Approximate values from a learned model for real and hypothetical materials (not first-principles results):

La–Fe–P amorphous alloy (55 at.% La, 29 at.% Fe and 16 at.% P); ML-r2SCAN meta-GGA (remark: a learned potential made the glass); energy of formation from the elements: -0.31 eV per atom
a-Ta0.56Sc0.26Hf0.18Ox; ML-r2SCAN+rVV10 (remark: a learned potential made the glass); energy of formation from the elements: -3.34 eV per atom
amorphous Ge60Hf18Nb22; ML-r2SCAN+rVV10 (remark: a learned potential made the glass); energy of formation from the elements: -0.25 eV per atom
a-La0.58Ta0.29Pb0.13Ox; ML-r2SCAN+rVV10 (remark: a learned potential made the glass); energy of formation from the elements: -3.34 eV per atom
a-Zr-Nb-O-N (cation ratio Zr:Nb = 68:32, N/(N+O) = 0.18); ML-r2SCAN+rVV10 (remark: a learned potential made the glass); energy of formation from the elements: -3.05 eV per atom
a-SiMgAlOx (Si:Mg:Al = 78:19:3); ML-r2SCAN+rVV10 (remark: a learned potential made the glass); energy of formation from the elements: -2.96 eV per atom
a-Zr–Sb–Se–S (41 at.% Zr, 27 at.% Sb, 19 at.% Se and 13 at.% S); ML-r2SCAN+rVV10 (remark: a learned potential made the glass); energy of formation from the elements: -0.87 eV per atom
Fe–W–B amorphous alloy (57 at.% Fe, 18 at.% W and 25 at.% B); ML-r2SCAN meta-GGA (remark: a learned potential made the glass); energy of formation from the elements: 0.09 eV per atom
a-Al-Si-Y-O-N (cation ratio Al:Si:Y = 49:48:3, N/(N+O) = 0.55); ML-r2SCAN+rVV10 (remark: a learned potential made the glass); energy of formation from the elements: -2.02 eV per atom
a-Si–N–O (40 at.% Si, 55 at.% N and 5 at.% O, ρ = 3.077 g/cm³); ML-r2SCAN+rVV10 (remark: a learned potential made the glass); energy of formation from the elements: -1.21 eV per atom
amorphous S24Te76; ML-r2SCAN+rVV10 (remark: a learned potential made the glass); energy of formation from the elements: 0.12 eV per atom
amorphous Si22S78; ML-r2SCAN+rVV10 (remark: a learned potential made the glass); energy of formation from the elements: -0.40 eV per atom
amorphous Hf64Mg36 oxynitride with 50% N; ML-r2SCAN+rVV10 (remark: a learned potential made the glass); energy of formation from the elements: -2.47 eV per atom
Fe–Ta–B amorphous alloy (57 at.% Fe, 27 at.% Ta and 16 at.% B); ML-r2SCAN meta-GGA (remark: a learned potential made the glass); energy of formation from the elements: 0.03 eV per atom
a-Al0.63P0.23Si0.14Ox; ML-r2SCAN+rVV10 (remark: a learned potential made the glass); energy of formation from the elements: -2.97 eV per atom
amorphous Zn57Ga25W18 oxide; ML-r2SCAN+rVV10 (remark: a learned potential made the glass); energy of formation from the elements: -1.86 eV per atom
a-Sn–Ga–Te (58 at.% Sn, 14 at.% Ga and 28 at.% Te); ML-r2SCAN+rVV10 (remark: a learned potential made the glass); energy of formation from the elements: 0.00 eV per atom
amorphous Sb52As15Ge7Se26; ML-r2SCAN+rVV10 (remark: a learned potential made the glass); energy of formation from the elements: 0.01 eV per atom
a-Ge–Te–S (18 at.% Ge, 26 at.% Te and 56 at.% S); ML-r2SCAN+rVV10 (remark: a learned potential made the glass); energy of formation from the elements: -0.10 eV per atom
amorphous Ta19Sb6Ga75; ML-r2SCAN+rVV10 (remark: a learned potential made the glass); energy of formation from the elements: 0.01 eV per atom
amorphous Fe43Ni32B12Zr13; ML-r2SCAN meta-GGA (remark: a learned potential made the glass); energy of formation from the elements: -0.07 eV per atom
a-Sn0.32Zn0.31In0.25Si0.12Ox; ML-r2SCAN+rVV10 (remark: a learned potential made the glass); energy of formation from the elements: -1.88 eV per atom
a-B-In-Si-O-N (cation ratio B:In:Si = 50:28:22, N/(N+O) = 0.62); ML-r2SCAN+rVV10 (remark: a learned potential made the glass); energy of formation from the elements: -1.38 eV per atom
Ta–Ni amorphous alloy (63 at.% Ta and 37 at.% Ni); ML-r2SCAN meta-GGA (remark: a learned potential made the glass); energy of formation from the elements: -0.02 eV per atom